These calculated values have been blurred a little, so none is exact.

Approximate r2SCAN+rVV10 predicts the work of separation for Fd-3m ZrMo2(110) on Cmcm TiSi2(021) to be about 5.0 J/m².
The value we adopt for the approximate r2SCAN segregation energy (from the interior of Ge) of Se in place of Ge or Si at the interface of Ge on Si0.25Ge0.75(001) (1.59×10¹⁴ per cm²) (remark: the alloy is an ordered stand-in) is about -0.07 eV.
For migration of the Ga_Ir–V_Ir pair in fcc Ir (Fm-3m), we find the approximate r2SCAN top of the highest hop in which the guest moves to be about 0.14 eV.
The short answer is that the approximate PBE0 transition level above valence band (+1/0) for W on Hf's site in HfO2 (Pca21) is about 3.4 eV.
